Machine-learning estimates for known or invented materials:

formula; space group; system; functional; remark; result
SrGdCuTe2Se; Cmcm; (010) surface, from the bulk band edges; ML-DFT-HSE06; -; IP 3.51 eV
Pr3Zn2Ga4AgTe6Se4; P-1; -; ML-r²SCAN+rVV10; -; incompressibility 45.5 GPa
chromium titanium arsenide (CrTi2As3); Immm; -; ML-DFT-r2SCAN; -; ΔEf -0.80 eV/atom
amorphous As80Sc11Al9 oxynitride with 7% N; -; -; ML-DFT-r2SCAN; a learned potential made the glass; energy of formation per atom -2.03 eV/atom
SbAsTe3; P31m; -; ML-r²SCAN+rVV10; -; incompressibility 30.8 GPa
MoRu6Ga5 intermetallic; Cmmm; ruthenium–molybdenum anti-site defect pair, charge: 0; ML-DFT-r2SCAN; -; energy cost of swapping two nearby atoms 0.04 eV
SrPb(CO3)2; R-3; (10-14) surface; ML-DFT-r2SCAN; -; IP 5.93 eV
Cu3Au(111) on SrMoO4(112) (scheelite structure); -; -; ML-r²SCAN+rVV10 with HSE06 band edges; -; φBn 1.23 eV
KCdAsCl6; P312; -; ML-r²SCAN+rVV10; -; ΔEf -1.35 eV/atom
Y4MnOSe6; P63mc; -; ML-r²SCAN+rVV10; without LO-TO splitting; maximum zone-center phonon frequency (no LO-TO splitting) 401 cm⁻¹
a-AlHfON (21.4 at.% Al, 18.3 at.% Hf, 43.4 at.% O and 16.9 at.% N); -; -; ML-r²SCAN+rVV10; a learned potential made the glass; ΔE_form -2.87 eV/atom
N17H22O5S; P1; -; ML-r²SCAN+rVV10; -; effective mass of electrons 17.5 m_e
In8AsP7; Pm; -; ML-r²SCAN+rVV10; -; estimated energy gap 0.96 eV
titanium carbide (Ti3C); R-3c; (11-23) surface; ML-RPBE; -; DFT-RPBE CO adsorption energy -3.27 eV
Tb2BeS; Cmcm; -; ML-DFT-r2SCAN; -; shear modulus μ 48.0 GPa
Ir2Ga3; R-3m; -; ML-DFT-r2SCAN; -; ΔEf -0.37 eV/atom